Ca2SbAs2 (P4/mbm); ML-r2SCAN+rVV10; average sound velocity 2.64 km s⁻¹
CeOF (P4/nmm, tetragonal); ML-r2SCAN+U; average sound velocity 3.16 km s⁻¹
SrCr(VO4)2 (P-3, trigonal); ML-r2SCAN+U; average sound velocity 3.25 km s⁻¹
SnCr2Al20 (Fd-3m); ML-r2SCAN; average sound velocity 4.43 km s⁻¹